Properties predicted by machine learning for materials that may not exist (not first-principles results)

We ran ML-DFT (r2SCAN) on the (112̄1) surface plane of Tl₂S₃ (dithallium trisulfide) (P6₃mc) and found that its WF is 4.8 eV. When the Nb₆OTa₂ (21̄1̄1) surface (P3̄1m) is calculated with ML-DFT (r2SCAN), the WF is 4.3 eV. When the Y₂Co₂Ge₂C (100) surface (C2/m) is calculated with ML-DFT (r2SCAN), the WF is 3.2 eV. We ran ML-DFT (r2SCAN) on the SrMg₄Ge₃ (102) surface (P4/mmm) and found that its WF is 3.6 eV.